Estimated by a model fitted to DFT

Compound, Space group, System, Theory, Migration barrier [eV]
monoclinic ZrO2, "P21/c, No. 14", "interstitial Zn (Zn_i) diffusion, charge state +2", ML-estimated r²SCAN, 2.22
4H-SiC, "P63mc, No. 186", "interstitial As (As_i) diffusion, charge state 0", ML-predicted HSE06, 1.53